amorphous Si91Y9 oxynitride with 69% N by ML-r2SCAN (remark: a learned potential made the glass) -> static dielectric constant ε_0 8.5
amorphous Ta45Si36Hf19 oxide by ML-r2SCAN (remark: a learned potential made the glass) -> static dielectric constant ε_0 10.6
melt-quenched amorphous Y-Ti-Ba-Ge-O (cation ratio Y:Ti:Ba:Ge = 40:32:18:10) by ML-r2SCAN (remark: a learned potential made the glass) -> static dielectric constant ε_0 17.2
melt-quenched amorphous Si-K-Ti-O (cation ratio Si:K:Ti = 66:19:15) by ML-r2SCAN (remark: a learned potential made the glass) -> static dielectric constant ε_0 6.02
melt-quenched amorphous Al-Hf-Sc-O (cation ratio Al:Hf:Sc = 53:29:18) by ML-r2SCAN (remark: a learned potential made the glass) -> static dielectric constant ε_0 13.6
melt-quenched amorphous Hf27.3Si11.2O30.8N30.8 by ML-r2SCAN (remark: a learned potential made the glass) -> static dielectric constant ε_0 18.8
amorphous Ga41In37Mo22 oxide by ML-r2SCAN (remark: a learned potential made the glass) -> static dielectric constant ε_0 13.9
amorphous Ta46Nb30Hf13Ge11 oxide by ML-r2SCAN (remark: a learned potential made the glass) -> static dielectric constant ε_0 17.5
amorphous Ta63Te31Ga6 oxide by ML-r2SCAN (remark: a learned potential made the glass) -> static dielectric constant ε_0 18.9
amorphous La72Ti28 oxide by ML-r2SCAN (remark: a learned potential made the glass) -> static dielectric constant ε_0 24.7
melt-quenched amorphous IGZO (Zn:In:Ga = 63:29:8) by ML-r2SCAN (remark: a learned potential made the glass) -> static dielectric constant ε_0 13.7
melt-quenched amorphous In-P-Zr-O (cation ratio In:P:Zr = 58:29:13) by ML-r2SCAN (remark: a learned potential made the glass) -> static dielectric constant ε_0 12.8
melt-quenched amorphous Al28.5Si12.2O43.9N15.4 by ML-r2SCAN (remark: a learned potential made the glass) -> static dielectric constant ε_0 8.2
amorphous La31Hf30Al22Ta17 oxide by ML-r2SCAN (remark: a learned potential made the glass) -> static dielectric constant ε_0 18.8
amorphous La53Ta33Hf14 oxide by ML-r2SCAN (remark: a learned potential made the glass) -> static dielectric constant ε_0 21.9
melt-quenched amorphous Sn-Ge-Mg-O (cation ratio Sn:Ge:Mg = 68:21:11) by ML-r2SCAN (remark: a learned potential made the glass) -> static dielectric constant ε_0 13.2
melt-quenched amorphous scandium-tungsten-selenium (16 at.% Sc, 10 at.% W and 74 at.% Se) by ML-r2SCAN (remark: a learned potential made the glass) -> static dielectric constant ε_0 12.7
amorphous Ge50Zn28W11Ga11 oxide by ML-r2SCAN (remark: a learned potential made the glass) -> static dielectric constant ε_0 9.3
melt-quenched amorphous germanium-tellurium-sulfur (29 at.% Ge, 50 at.% Te and 21 at.% S) by ML-r2SCAN (remark: a learned potential made the glass) -> static dielectric constant ε_0 18.5
melt-quenched amorphous Ta-Hf-Al-Y-O (cation ratio Ta:Hf:Al:Y = 33:33:25:9) by ML-r2SCAN (remark: a learned potential made the glass) -> static dielectric constant ε_0 16.3
melt-quenched amorphous Si31.9La5.2O45.3N17.6 by ML-r2SCAN (remark: a learned potential made the glass) -> static dielectric constant ε_0 7.9
melt-quenched amorphous Hf35.11Te2.7Al0.77O30.71N30.71 by ML-r2SCAN (remark: a learned potential made the glass) -> static dielectric constant ε_0 24.8
melt-quenched amorphous Zr-Te-Ti-Nb-O (cation ratio Zr:Te:Ti:Nb = 46:22:16:16) by ML-r2SCAN (remark: a learned potential made the glass) -> static dielectric constant ε_0 21.7
melt-quenched amorphous B-Bi-Si-O (cation ratio B:Bi:Si = 47:47:6) by ML-r2SCAN (remark: a learned potential made the glass) -> static dielectric constant ε_0 15.3
melt-quenched amorphous arsenic-antimony (66 at.% As and 34 at.% Sb) by ML-r2SCAN (remark: a learned potential made the glass) -> static dielectric constant ε_0 28.3
amorphous Ge51Sn8Si18Te23 by ML-r2SCAN (remark: a learned potential made the glass) -> static dielectric constant ε_0 24.6
melt-quenched amorphous Si28.7Al7.6O53.5N10.2 by ML-r2SCAN (remark: a learned potential made the glass) -> static dielectric constant ε_0 5.13
amorphous Co94Nb6 oxide by ML-r2SCAN (remark: a learned potential made the glass) -> static dielectric constant ε_0 14.6
amorphous Ag71W16Al13 oxide by ML-r2SCAN (remark: a learned potential made the glass) -> static dielectric constant ε_0 15.6
melt-quenched amorphous Si-Zr-B-Ti-O (cation ratio Si:Zr:B:Ti = 50:28:17:5) by ML-r2SCAN (remark: a learned potential made the glass) -> static dielectric constant ε_0 7.32
amorphous In47Zn28Sn25 oxide by ML-r2SCAN (remark: a learned potential made the glass) -> static dielectric constant ε_0 15.4
melt-quenched amorphous Si29.9Ta4.5O55.2N10.5 by ML-r2SCAN (remark: a learned potential made the glass) -> static dielectric constant ε_0 5.59